Estimates for ideal, clean interfaces

| formula | functional | remark | result |
|---|---|---|---|
| film of MnSb(101̄1) (P6₃/mmc) on WSi₂(001) (I4/mmm) | ML-r2SCAN+rVV10 | - | work of separation (WoS) 2.31 J/m2 |
| Pm-3m YZn(111) on P63/mmc Ta2GaC(0001) | ML-r2SCAN+rVV10 | - | work of separation (WoS) 3.37 J/m2 |
| Fm-3m KCl(100) on Pnma PbCl2(100) | ML-r2SCAN+rVV10 | - | work of separation (WoS) 0.19 J/m2 |
| film of TiIr₃(110) (Pm3̄m) on TiAl₃(112) (I4/mmm) | ML-r2SCAN+rVV10 | - | work of separation (WoS) 4.88 J/m2 |
| Pm-3m TbZn(110) on Fd-3m Ge(111) | ML-r2SCAN+rVV10 | this method failed a lab check: work of separation | work of separation (WoS) 2.18 J/m2 |
| film of SmRh(100) (Pm3̄m) on TaO₂(100) (P4₂/mnm) | ML-r2SCAN+rVV10 | - | work of separation (WoS) 2.34 J/m2 |
| film of CuCrO₂(11̄02) (R3̄m) on CaSe(100) (Fm3̄m) | ML-r2SCAN+rVV10 | - | work of separation (WoS) 0.63 J/m2 |
| film of AlInAs₂(112) (P4̄m2) [zincblende (110)] on PdSe₂(001) (Pbca) | ML-r2SCAN+rVV10 | - | work of separation (WoS) 0.36 J/m2 |
| R-3c LaAlO3(10-14) on F-43m InSb(110) | ML-r2SCAN+rVV10 | - | work of separation (WoS) 0.71 J/m2 |
| film of Rb₂PtCl₆(111) (Fm3̄m) on MoTe₂(0001) (P6₃/mmc) | ML-r2SCAN+rVV10 | - | work of separation (WoS) 0.29 J/m2 |
| Fd-3m ZnGa2O4(100) on I4/mmm Ba3In2O6(001) | ML-r2SCAN+rVV10 | - | work of separation (WoS) 1.51 J/m2 |
| film of FeCo(110) (Pm3̄m) on BaAgSb(112̄0) (P6₃/mmc) | ML-r2SCAN+rVV10 | this method failed a lab check: work of separation | work of separation (WoS) 1.87 J/m2 |
| Fd-3m HfMo2(111) on Pm-3m TbHg(111) | ML-r2SCAN+rVV10 | - | work of separation (WoS) 4 J/m2 |
| film of Li₂Se(110) (Fm3̄m) on TmNiSb(110) (F4̄3m) | ML-r2SCAN+rVV10 | - | work of separation (WoS) 1.35 J/m2 |
| film of FeCo(110) (Pm3̄m) on Ti₃AlC(110) (Pm3̄m) | ML-r2SCAN+rVV10 | - | work of separation (WoS) 4.54 J/m2 |
| AgMg(110) on LiF(001) (rock salt structure) | ML-r2SCAN+rVV10 | this method failed a lab check: a work of adhesion's change between two substrates | interfacial cleavage energy 0.48 J/m2 |
| film of Nb₃Te(110) (Pm3̄n) on ZnTe(110) (F4̄3m) | ML-r2SCAN+rVV10 | this method failed a lab check: work of separation | work of separation (WoS) 2.49 J/m2 |
| Ni(001)–LaInO₃(001) interface | ML-r2SCAN+rVV10 | this method failed a lab check: a work of adhesion's change between two substrates | interfacial cleavage energy 2.1 J/m2 |
| Pmmn Cu3Al(100) on F-43m BeS(110) | ML-r2SCAN+rVV10 | this method failed a lab check: work of separation | work of separation (WoS) 0.73 J/m2 |
| film of YSi₂(101̄1) (P6/mmm) on SrHg(100) (Pm3̄m) | ML-r2SCAN+rVV10 | - | work of separation (WoS) 1.53 J/m2 |
| Be(0001)–Sn-terminated SrSnO₃(010) interface | ML-r2SCAN+rVV10 | this method failed a lab check: a work of adhesion's change between two substrates | interfacial cleavage energy 2.36 J/m2 |
| film of SrHg(100) (Pm3̄m) on TiGe₂(111) (Fddd) | ML-r2SCAN+rVV10 | - | work of separation (WoS) 1.93 J/m2 |
| F-43m GaSb(111)A on Fm-3m GeTe(111) | ML-r2SCAN+rVV10 | - | work of separation (WoS) 0.75 J/m2 |
| film of FeRh(100) (Pm3̄m) on HgCdTe₂(001) (P4̄m2) [zincblende (100)] | ML-r2SCAN+rVV10 | this method failed a lab check: work of separation | work of separation (WoS) 2.03 J/m2 |